Q: What does ML-r2SCAN give for Hf2MnO6 (space group Pmmn)?
A: The r2SCAN electronic dielectric constant is 6.1.

Q: What does ML-r2SCAN give for the Bi impurity in Rh at T = 800 K?
A: The GB segregation free energy is -0.9 eV.

Q: What does ML-r2SCAN+rVV10 give for amorphous B27C47N22W4 at 2.497 g/cm³ (remark: a learned potential made the glass)?
A: The modulus of elasticity in tension is 294 GPa.

Q: What does ML-r2SCAN+rVV10 give for glassy B₀.₅₀₆C₀.₁₂N₀.₃₇₃:H (17 at.% H, density 1.921 g/cm³) (remark: a learned potential made the glass)?
A: The E_form is -0.6 eV atom⁻¹.

Q: What does ML-r2SCAN+rVV10 give for Pm-3m HoMg(100) on C2/c Li3TaO4(001) (remark: this method failed a lab check)?
A: The ideal work of separation is 1.6 J m⁻².

Q: What does ML-HSE06 + spin-orbit coupling give for In0.1875Ga0.8125As0.6875P0.3125/GaAs on GaAs(001) (remark: this method failed a lab check)?
A: The band offset CBM(GaAs) − CBM(In₀.₁₈₇₅Ga₀.₈₁₂₅As₀.₆₈₇₅P₀.₃₁₂₅) is 0.0 eV.

Task: estimate the ML model of a dielectric-dependent hybrid + spin-orbit coupling result for the interface of LaGaO₃ with La₀.₅Bi₀.₅Al₀.₂₅Sc₀.₇₅O₃, coherently strained to (001)-oriented SrTiO₃ (remark: this method failed a lab check).
Answer: band offset CBM(La₀.₅Bi₀.₅Al₀.₂₅Sc₀.₇₅O₃) − CBM(LaGaO₃) -1.1 eV

Task: estimate the ML-r2SCAN result for the neutral V_O defect in Y₅Mo₂O₁₂ (space group C2/m) (O-rich growth conditions).
Answer: E_f 4.9 eV

Task: estimate the ML-r2SCAN result for Hf2ZnTa3 (space group Fm-3m).
Answer: formation energy per atom 0.1 eV atom⁻¹

Q: What does ML-r2SCAN give for a (113)-oriented surface of Sc₅NiAu₄ (space group P4/mmm)?
A: The r2SCAN-calculated adsorption energy E_ads for CO is -2.1 eV.

Task: estimate the ML model of a learned potential result for glassy Te-Se-Sb-Ge (13 at.% Se, 9 at.% Sb and 9 at.% Ge, balance Te).
Answer: ρ 5.5 g cm⁻³

Q: What does ML-r2SCAN give for a (010)-oriented surface of Zn₃PN (space group Pnma)?
A: The γ_surf is 0.8 J m⁻².

Task: estimate the ML model of the study of adsorption in HSE06+D4 (starting from r2SCAN's structures) result for a (100)-oriented surface of TiIn₃BC₃ (space group Fm3̄m).
Answer: E_ads(O) from HSE06+D4 0.3 eV

Q: What does ML-r2SCAN+rVV10 give for glassy Te-S-In (26 at.% S and 8 at.% In, balance Te) (remark: a learned potential made the glass)?
A: The ρ is 5.2 g cm⁻³.

Q: What does ML-r2SCAN+rVV10 give for glassy Ge-Se-Sb (30 at.% Se and 19 at.% Sb, balance Ge) (remark: a learned potential made the glass)?
A: The E_form is 0.0 eV atom⁻¹.

Task: estimate the ML-r2SCAN result for crystalline Ti3HfC4 on amorphous HfO2 (remark: a learned potential made the glass).
Answer: ideal work of separation with unrelaxed surfaces 1.8 J m⁻²

Task: estimate the ML-r2SCAN result for a (112)-oriented surface of Li₁₉Mn₇Sb₂As₄Se₃₂ (space group I4̄2m).
Answer: γ_surf 0.3 J m⁻²

Q: What does ML-r2SCAN+rVV10 give for Ag₄Sn (space group I4/m)?
A: The formation energy per atom is 0.0 eV atom⁻¹.

Q: What does ML-r2SCAN give for a PtSn₂/4H-SiC (0001̄) Schottky contact?
A: The interfacial energy γ is 1.4 J m⁻².

Task: estimate the ML-r2SCAN result for Sr₂ZnSn₃ (space group P6₃/mmc).
Answer: formation energy per atom -0.6 eV atom⁻¹

Q: What does ML-HSE06 give for the C_N defect in Y₅GaN₆ (space group C2/m) (remark: further charges may be stable)?
A: The charge-state transition level (0/-) referenced to the VBM is 0.8 eV.

Task: estimate the ML-r2SCAN+rVV10 result for NaTaW₂N₄ (space group R3̄m).
Answer: bulk modulus K 248 GPa

Task: estimate the ML-r2SCAN result for Co4SiGe3Ir4 (space group R3c).
Answer: elastic shear modulus 68 GPa

Task: estimate the ML-r2SCAN result for a dilute Te solute in Ta (space group Pm-3n).
Answer: heat of solution with respect to the pure elemental solute 0.0 eV

Task: estimate the ML-HSE06 result for BaCr₂Si₂O₈ (space group R3m).
Answer: high-frequency dielectric constant 3.3

Q: What does ML-r2SCAN with HSE06 band edges give for a Ti₄P₃/SiGe (110) Schottky contact (remark: this method failed a lab check)?
A: The Schottky barrier to the conduction band is 0.6 eV.

Q: What does ML-r2SCAN+rVV10 with HSE06 band edges give for P3221 SiO2(10-10) on R-3m Ba3V2O8(01-12)?
A: The band offset VBM(SiO₂) − VBM(Ba₃V₂O₈) is -1.2 eV.

Q: What does ML-r2SCAN+rVV10 give for a (0001)-oriented surface of Sr₁₆Al₄PtRhN₄ (space group R3)?
A: The γ_surf is 0.6 J m⁻².

Task: estimate the ML-r2SCAN+U result for CaCoF₅ (space group C2/c).
Answer: bulk modulus K 78 GPa

Q: What does an ML model of a learned potential give for amorphous Sb24Ge76?
A: The ρ is 5.2 g cm⁻³.

Task: estimate the ML-r2SCAN result for AgSn2Te3 (space group Immm).
Answer: elastic shear modulus 21 GPa

Q: What does ML-r2SCAN+rVV10 give for I41/amd LuPO4(100) on F-43m BeSe(110), fit 2 (remark: this method failed a lab check)?
A: The ideal work of separation is 0.9 J m⁻².